Values estimated by a neural network for real and hypothetical materials (not first-principles results)

[ML-r2SCAN+rVV10 and r2SCAN] CeSiTe4 (Cmc2_1, orthorhombic): maximum longitudinal piezoelectric voltage coefficient g_33* = 82 mV m/N
[ML-r2SCAN+rVV10 and r2SCAN] caesium cadmium bromide (P3_121, trigonal): maximum longitudinal piezoelectric voltage coefficient g_33* = 41 mV m/N
[ML-r2SCAN meta-GGA] bismuth chromite (R3c, rhombohedral): maximum longitudinal piezoelectric voltage coefficient g_33* = 55 mV m/N
[ML-r2SCAN meta-GGA] CdAg2GeSe2S2 (Fmm2, orthorhombic): maximum longitudinal piezoelectric voltage coefficient g_33* = 71 mV m/N
[ML-r2SCAN+U and HSE06] WFeNa8O9 (P6_3cm, hexagonal): maximum longitudinal piezoelectric voltage coefficient g_33* = 68 mV m/N
[ML-r2SCAN meta-GGA] V2Sr6Fr2Te3Se6 (R3m, rhombohedral): maximum longitudinal piezoelectric voltage coefficient g_33* = 32 mV m/N
[ML-r2SCAN+U and HSE06] FeNdSrO4 (I4mm, tetragonal): maximum longitudinal piezoelectric voltage coefficient g_33* = 43 mV m/N
[ML-r2SCAN meta-GGA] LGSe (Pna2_1, orthorhombic): maximum longitudinal piezoelectric voltage coefficient g_33* = 38 mV m/N
[ML-r2SCAN meta-GGA] Sr6Si15As2N42 (Pc, monoclinic): maximum longitudinal piezoelectric voltage coefficient g_33* = 31 mV m/N
[ML-r2SCAN meta-GGA] dibasic strontium phosphate (P1, triclinic): maximum longitudinal piezoelectric voltage coefficient g_33* = 32 mV m/N
[ML-r2SCAN+U and HSE06] Ga3CdV3Mg3La2O15 (P2_12_12_1, orthorhombic): maximum longitudinal piezoelectric voltage coefficient g_33* = 6 mV m/N
[ML-r2SCAN meta-GGA] MgAg2SiSe2S2 (Fmm2, orthorhombic): maximum longitudinal piezoelectric voltage coefficient g_33* = 90 mV m/N
[ML-r2SCAN meta-GGA] InLaBa2O5 (Cmc2_1, orthorhombic): maximum longitudinal piezoelectric voltage coefficient g_33* = 24 mV m/N
[ML-r2SCAN+U and HSE06] VNb4O12 (P1, triclinic): maximum longitudinal piezoelectric voltage coefficient g_33* = 68 mV m/N
[ML-r2SCAN+rVV10 and r2SCAN] SrSe2S (P-421m): maximum longitudinal piezoelectric voltage coefficient g_33* = 61 mV m/N
[ML-r2SCAN+U and HSE06] VNiSbO6 (P4_2nm, tetragonal): maximum longitudinal piezoelectric voltage coefficient g_33* = 17 mV m/N